Calculated results with some random noise added

Task: estimate the approximate HSE06 result for In on the Hf sublattice next to N occupying one O site in monoclinic HfO2.
Answer: transition level above valence band (+1/-2) 1.44 eV